Properties predicted by machine learning for known or invented materials (not simulated directly)

a PtGeSe(010)/Bi4Ge3O12(100) stack was studied in ML-r²SCAN+rVV10 with HSE06 band edges, where its valence band offset E_v(PtGeSe) − E_v(Bi4Ge3O12) equals 2.1 eV.
a Ga2AsP(100) [zincblende (110)]/RbNdO2(10-14) stack was studied in ML-r²SCAN+rVV10 with HSE06 band edges (remark: 4f levels left out), where its valence band offset E_v(Ga2AsP) − E_v(RbNdO2) equals 1.7 eV.
Within ML-r²SCAN+rVV10 with HSE06 band edges, an AlGaAs2(100) [zincblende (110)]/GaSb(111)A stack is found to have a valence band offset E_v(AlGaAs2) − E_v(GaSb) of -0.7 eV.
an In2O3(110)/Sm2O2Se(01-11) stack was studied in ML-r²SCAN+rVV10 with HSE06 band edges (remark: 4f levels left out), where its valence band offset E_v(In2O3) − E_v(Sm2O2Se) equals -2.0 eV.
Within ML-r²SCAN+rVV10 with HSE06 band edges, a ZrGeO4(001)/AlInP2(001) [zincblende (100)] stack is found to have a valence band offset E_v(ZrGeO4) − E_v(AlInP2) of -3.9 eV.
Pnma ThS2(011) on R3m BaTiO3(11-20), fit 2 was studied in ML-r²SCAN+rVV10 with HSE06 band edges, where its valence band offset E_v(ThS2) − E_v(BaTiO3) equals 2.0 eV.
a LiF(100)/BaSnO3(110) stack was studied in ML-r²SCAN+rVV10 with HSE06 band edges, where its valence band offset E_v(LiF) − E_v(BaSnO3) equals -2.3 eV.
a RbHoO2(0001)/YOF(0001) stack was studied in ML-r²SCAN+rVV10 with HSE06 band edges (remark: 4f levels left out), where its valence band offset E_v(RbHoO2) − E_v(YOF) equals 5.3 eV.